# Surrogate-model predictions

When Ta$_{6}$Re$_{4}$Au [I4/mmm, No. 139] is calculated with ML-DFT (r2SCAN), the resistivity times mean free path is 18.9 ×10⁻¹⁶ Ω m².
We ran ML-DFT (r2SCAN) on Mo$_{7}$Ru [I4/mmm, No. 139] and found that its resistivity times mean free path is 8.5 ×10⁻¹⁶ Ω m².
We ran ML-DFT (r2SCAN) on Ca$_{2}$Rh$_{3}$Bi$_{4}$ [Fmmm, No. 69] and found that its resistivity times mean free path is 33.1 ×10⁻¹⁶ Ω m².
When HfMn6Si4 [P-6m2] is calculated with ML-DFT (r2SCAN), the resistivity times mean free path is 29.6 ×10⁻¹⁶ Ω m².
When YNi$_{3}$Zn$_{9}$ [C2/m, No. 12] is calculated with ML-DFT (r2SCAN), the resistivity times mean free path is 14.3 ×10⁻¹⁶ Ω m².
We ran ML-DFT (r2SCAN) on ZrNiAu [I4mm, No. 107] and found that its resistivity times mean free path is 15.6 ×10⁻¹⁶ Ω m².
When Nd$_{3}$Ga$_{2}$Tc$_{2}$Ag$_{2}$Ge$_{2}$ [P6$_{3}$mc, No. 186] is calculated with ML-DFT (r2SCAN), the resistivity times mean free path is 36.0 ×10⁻¹⁶ Ω m².
We ran ML-DFT (r2SCAN) on Sc$_{2}$Ti$_{3}$Ga$_{3}$ [Pmmm, No. 47] and found that its resistivity times mean free path is 28.8 ×10⁻¹⁶ Ω m².
When Pd$_{2}$Cu$_{5}$Au$_{2}$ [C2/m, No. 12] is calculated with ML-DFT (r2SCAN), the resistivity times mean free path is 10.7 ×10⁻¹⁶ Ω m².
We ran ML-DFT (r2SCAN) on CuAgAu$_{2}$ [P4/mmm, No. 123] and found that its resistivity times mean free path is 9.2 ×10⁻¹⁶ Ω m².
We ran ML-DFT (r2SCAN) on PrMoAl [P-62m] and found that its resistivity times mean free path is 23.0 ×10⁻¹⁶ Ω m².
When trigonal Cu3CoZnAl3Sc10 [#164] is calculated with ML-DFT (r2SCAN), the resistivity times mean free path is 28.5 ×10⁻¹⁶ Ω m².
When Y$_{3}$Ga$_{11}$Cu$_{3}$Ni$_{4}$Au [R$\bar{3}$m, No. 166] is calculated with ML-DFT (r2SCAN), the resistivity times mean free path is 15.1 ×10⁻¹⁶ Ω m².
When Ba4RhGa3 [Pmm2] is calculated with ML-DFT (r2SCAN), the resistivity times mean free path is 33.4 ×10⁻¹⁶ Ω m².
We ran ML-r²SCAN+rVV10 on AuSc6Br10 [P-1] and found that its resistivity times mean free path is 70 ×10⁻¹⁶ Ω m².
We ran ML-DFT (r2SCAN) on Fe$_{3}$Co$_{3}$Si$_{2}$ [Amm2, No. 38] and found that its resistivity times mean free path is 13.7 ×10⁻¹⁶ Ω m².